Estimated by a model fitted to DFT

## Ta3B2(110) [P4/mbm] on an YCu5(0001) [P6/mmm] substrate
ML-r2SCAN+rVV10 results
ideal work of separation: 3.96 J/m2

## LiPd(10-11) [P-6m2] on a cesium auride (110) [Pm-3m] substrate
ML-r2SCAN+rVV10 results
remark: this method failed a lab check: work of separation
ideal work of separation: 0.95 J/m2

## P-31c Ti3O(0001) on P6/mmm TaB2(10-11)
ML-r2SCAN+rVV10 results
ideal work of separation: 4.39 J/m2

## molybdenum digermanide (101) [Pnma] on a Ge2As2Te5(0001) [P-3m1] substrate
ML-r2SCAN+rVV10 results
remark: this method failed a lab check: work of separation
ideal work of separation: 1.1 J/m2